Rough figures, taken from calculations and perturbed at random

Y2O3 (Ia-3), Pt migration by the interstitial mechanism, bixbyite, charge +2 | approximate r²SCAN | migration barrier for 3D percolation 1.43 eV
bulk 2H-WS$_2$ (#194), Sb$_{\mathrm{i}}$ diffusion, neutral, unpaired electrons: 1 | approximate r²SCAN (remark: r2SCAN's barrier changed by -0.34 eV from the smaller supercell to the larger, so it may not be converged in the cell's size) | energy barrier for migration within the (0 0 1) plane 0.29 eV
Si2N2O (Cmc21), S migration by the vacancy mechanism, orthorhombic, on N's site, paired with a vacancy of N, charge +2 | approximate r²SCAN (remark: At the highest saddle the closed shell isn't the lowest electronic state) | migration energy along [0 0 1] 4.61 eV
zinc blende CdTe (#216), Br$_{\mathrm{i}}$ diffusion, +1 charge state | approximate r²SCAN | migration barrier for 3D percolation 0.12 eV
β-Si$_3$N$_4$ (#176), K$_{\mathrm{i}}$ diffusion, +1 charge state | approximate HSE06 | migration energy along [0 0 1] 0.28 eV
diamond-cubic Si (#227), diffusion of the Se$_{\mathrm{Si}}$-v$_{\mathrm{Si}}$ complex, +1 charge state, unpaired electrons: 1 | approximate r²SCAN (remark: The lowest form's or the saddle's largest moves, in the smaller cell and then in HSE06, add up to over 0.8 Å, so HSE06's value is less sure) | migration barrier for 3D percolation 1.63 eV
La2O3 (P-3m1), Co migration by the interstitial mechanism, hexagonal, charge +1, unpaired electrons: 2 | approximate HSE06 | energy barrier for migration within the (0 0 1) plane 0.87 eV
GeO2 (P3121), S migration by the vacancy mechanism, α-quartz, on O's site, paired with a vacancy of O, charge +2 | approximate HSE06 | migration energy along [0 0 1] 2.87 eV